Values estimated by a neural network for known or invented materials (not simulated directly).

Calculations on the (001) surface of Ac5CSe3O5 in #5 (from the bulk band edges) with ML-r2SCAN meta-GGA yield an ionisation energy of 4.22 eV.
With ML-r2SCAN+rVV10, we obtain for the (001) surface of C12H36AgBiBr12N4 in #2 (from the bulk band edges) an ionisation energy of 6.11 eV.
With ML-r2SCAN meta-GGA, we obtain for the (11-1) surface of Ba2Ti11O24 in P1 (from the bulk band edges) an ionisation energy of 7.04 eV.
With ML-HSE06 hybrid DFT, we obtain for the (111) surface of Cd3CuIrO6 in C2/c (from the bulk band edges) an ionisation energy of 5.08 eV.
With ML-HSE06 hybrid DFT, we obtain for the (001) surface of CrGaS3 in #62 (from the bulk band edges) an ionisation energy of 6.87 eV.
Calculations on the (10-12) surface of ordered Rb1.5K1.5P in #156 (from the bulk band edges) with ML-r2SCAN meta-GGA yield an ionisation energy of 1.82 eV.
With ML-r2SCAN meta-GGA, we obtain for the (010) surface of PbC2O5 in #14 (from the bulk band edges) an ionisation energy of 7.51 eV.
With ML-r2SCAN meta-GGA, we obtain for the (101) surface of Sr7SiN6 in Pbcn (from the bulk band edges) an ionisation energy of 2.06 eV.
Calculations on the (10-1) surface of Mn2O4Al in #14 (from the bulk band edges) with ML-HSE06 hybrid DFT yield an ionisation energy of 5.71 eV.
Calculations on the (001) surface of Sc2Ba2Se5 in #52 (from the bulk band edges) with ML-r2SCAN+rVV10 yield an ionisation energy of 5.04 eV.
With ML-r2SCAN meta-GGA, we obtain for the (11-2) surface of V2Ca2O7 in #12 (from the bulk band edges) an ionisation energy of 7.52 eV.
Calculations on the (011) surface of Cu8Ga7SbO16 in C2/m (from the bulk band edges) with ML-HSE06 hybrid DFT yield an ionisation energy of 5.58 eV.
With ML-HSE06 hybrid DFT, we obtain for the (110) surface of AlN3O9 in #26 (from the bulk band edges) an ionisation energy of 9.80 eV.
Calculations on the (001) surface of Ca3Ga4O9 in P-1 (from the bulk band edges) with ML-r2SCAN meta-GGA yield an ionisation energy of 6.53 eV.
With ML-HSE06 hybrid DFT, we obtain for the (010) surface of MoPa7Sc7Se29S in #63 (from the bulk band edges) an ionisation energy of 6.04 eV.
Calculations on the (01-1) surface of TeSe2 in #2 (from the bulk band edges) with ML-r2SCAN meta-GGA yield an ionisation energy of 5.17 eV.